Estimates for ideal, clean interfaces

With ML-estimated r2SCAN+rVV10, we obtain for InBi (001) grown on cubic C (110) (remark: this method failed a lab check: work of separation) an ideal work of separation (W_sep) of 1.5 J m⁻².

Calculations on LuIr₂ (111) grown on Cu₃Ge (100) with ML-estimated r2SCAN+rVV10 yield an ideal work of separation (W_sep) of 3.6 J m⁻².

With ML-estimated r2SCAN+rVV10, we obtain for Nb₃Te₄ (101̄0) grown on Sb₂Te (0001) an ideal work of separation (W_sep) of 0.7 J m⁻².

With ML-estimated r2SCAN+rVV10, we obtain for ZrPtGe (100) grown on FePt (001) an ideal work of separation (W_sep) of 4.7 J m⁻².

With ML-estimated r2SCAN+rVV10, we obtain for BeTe (100) grown on SiO₂ (001) [I4̄2d] an ideal work of separation (W_sep) of 1.8 J m⁻².

Calculations on tetragonal YSi₂ (101) grown on CaCO₃ (101̄4) with ML-estimated r2SCAN+rVV10 (remark: this method failed a lab check: work of separation) yield an ideal work of separation (W_sep) of 0.8 J m⁻².

Calculations on a Pd (111) coating on B-ended YB₂ (0001) (aluminium diboride type) with ML-estimated r2SCAN+rVV10 (remark: this method has passed no lab check, and failed one on pairs that react) yield a separation work of 4.9 J m⁻².

Calculations on NbGa₃ (001) grown on HoMg (100) with ML-estimated r2SCAN+rVV10 yield an ideal work of separation (W_sep) of 3 J m⁻².

Calculations on K (100) grown on ZrGe₂ (021) with ML-estimated r2SCAN+rVV10 yield an ideal work of separation (W_sep) of 1 J m⁻².

Calculations on P63/mmc Nb4AlC3(0001) on P63/mmc Tm(0001) with ML-estimated r2SCAN+rVV10 yield an ideal work of separation (W_sep) of 3.5 J m⁻².

Calculations on P42/mnm Ti2N(210) on Fm-3m TiC(100) with ML-estimated r2SCAN+rVV10 yield an ideal work of separation (W_sep) of 3.5 J m⁻².

With ML-estimated r2SCAN+rVV10, we obtain for Cu₂MgSiSe₄ (110) grown on BaTe₂ (112) an ideal work of separation (W_sep) of 0.6 J m⁻².